RhPt (Pnma), (110) surface by ML-DFT-r2SCAN => E_vac − EF 5.12 eV
HfW3 (Immm, No. 71) by ML-DFT-r2SCAN => electron-phonon resistivity at 300 K 9.3 micro-ohm cm
P4/mbm YB4(001) on Pnma PdGe(111) by ML-r2SCAN+rVV10 (remark: this method failed a lab check) => work of separation 3.11 J m-2
V2Co3Ni (Cmmm), (100) surface by ML-RPBE => adsorption energy of atomic hydrogen at the GGA-RPBE level -0.69 eV
LuTiSiO5 (P-1) by ML-r2SCAN+U => G-modulus 72 GPa
crystalline Mo3NbN4 on amorphous Al2O3 by ML-DFT-r2SCAN (remark: a learned potential made the glass; this method failed a lab check) => effective metal work function 3.59 eV
Li-doped Al at 800 K by ML-DFT-r2SCAN => free energy of grain boundary segregation -0.21 eV
Hg0.6875Cd0.3125Te/Zn0.125Mg0.875S0.0625Te0.9375 on Hg0.5Cd0.5Te(001) by ML-HSE06 with spin–orbit coupling (remark: this method failed a lab check) => CBO (Zn0.125Mg0.875S0.0625Te0.9375 relative to Hg0.6875Cd0.3125Te) 1.60 eV
Nb6Cr7Rh7 (P-6, No. 174) by ML-r2SCAN+rVV10 => bulk modulus B0 191 GPa
CuVMoO6 (P-1), at 300 K by ML-r2SCAN+U => monoisotopic lattice thermal conductivity 3.03 W m-1 K-1
ordered Mg0.25Zn0.75Te (I-42m, No. 121), (001) facet, from the bulk band edges by ML-DFT-HSE06 => valence band maximum below the vacuum level 5.68 eV
bilayer NaOs2O4(OH) by ML-r2SCAN+rVV10 (remark: this method failed a lab check) => work of separation 0.641 J m-2
Sc2SnO (Pnma) by ML-r2SCAN+rVV10 => estimated bandgap energy 0.00 eV
BaGa2SnO6 (C2/c, No. 15) by ML-DFT-HSE06 => optical dielectric constant 3.33
monolayer PtSe2 on Sb(0001) by ML-r2SCAN+rVV10 => unrelaxed work of separation W_sep 0.27 J m-2
amorphous Ge13Sb9Se53S25 by ML-r2SCAN with HSE06's shift (remark: a learned potential made the glass; this method failed a lab check) => estimated optical band gap Eg from the Tauc plot 1.72 eV
Ga2AsSb(001) with a PtBi overlayer by ML-r2SCAN with HSE06 band edges (remark: this method failed a lab check) => n-SBH 0.22 eV
amorphous Si32B25Ti23Zr20 oxide by ML-DFT-r2SCAN (remark: a learned potential made the glass) => static dielectric constant ε0 9.2
interface of AlGaAs (Al content 31.25%) with AlAsP (P content 87.5%) grown on GaAs(001) by ML-HSE06 with spin–orbit coupling (remark: this method failed a lab check) => VBO (Al0.3125Ga0.6875As relative to AlAs0.125P0.875) 0.69 eV
amorphous Si88Al8Sc4 oxynitride with 60% N by ML-DFT-r2SCAN (remark: a learned potential made the glass) => static dielectric constant ε0 7.49
AlGaPN (R3m, No. 160), (11-20) facet by ML-r2SCAN+rVV10 => valence band maximum below the vacuum level 5.48 eV
Cu2Mg2O3 (Pmm2, No. 25), (101) facet by ML-DFT-r2SCAN => specific surface energy 0.92 J m-2
amorphous SiAsTeS (atomic ratio Si:As:Te:S = 4:17:15:64) by an ML model of a learned potential => density 3.10 g/cc
Hf3Co2GaGe3 (P-6m2) by ML-DFT-r2SCAN => plasma frequency 2.21 eV